Estimates from a network trained on simulations for real and hypothetical materials (not simulated directly).

We ran ML-r2SCAN meta-GGA on CuRhSiS4 (#74) (at 300 K) and found that its C_V per unit volume is 2.14 MJ/(m³ K). When Mg2VSbO6 (R3) (at 300 K) is calculated with ML-r2SCAN meta-GGA, the median v_g of heat-carrying phonons is 4.10 km s⁻¹. When La6Mg5P (#65) is calculated with ML-r2SCAN meta-GGA, the λ_dip (reflectance) is 477 nm. We ran ML-r2SCAN+rVV10 on C6H7N3O2 (P21/c) and found that its energy of the next conduction band above the lowest one is 0.00 eV.